Machine-learning estimates

| Compound | Symmetry | Case | Method | Remark | Result |
|---|---|---|---|---|---|
| Sn2Ta2O7 | P2/c | - | ML-r2SCAN | - | average electron effective mass 1.4 m_0 |
| dimolybdenum boride (001) contact on thallium bismuth sulfide (10-14) | - | - | ML-r2SCAN+rVV10 with HSE06 band edges | this method failed a lab check | n-type SBH -0.3 eV |
| Pb2LuSbO6 | R-3 | - | ML-r2SCAN | without LO-TO splitting | top zone-centre optical mode 738 1/cm |
| NaAgCa2Cl6 | R3 | - | ML-r2SCAN+rVV10 | - | mh* 10 m_0 |
| 3C-SiC with an amorphous Ti0.5Si0.5O1.71N0.19 overlayer | - | - | ML-r2SCAN with hybrid band edges | a learned potential made the glass; this method failed a lab check | conduction band offset (barrier for electrons) 1.5 eV |
| ordered Cs0.5Li0.5LaO2 | Cmcm | Ba substitutional on Cs | ML-r2SCAN with HSE06 band edges | further charges may be stable | (+/0) CTL above the VBM 4.5 eV |
| (012)-oriented Pu3Ti12Al2O19 surface | F222 | - | ML-RPBE | - | RPBE adsorption energy of H -0.8 eV |
| film of TaNi3 (010) on platinum diarsenide (110) | - | - | ML-r2SCAN+rVV10 | this method failed a lab check | work of separation per unit area 3.5 J/m2 |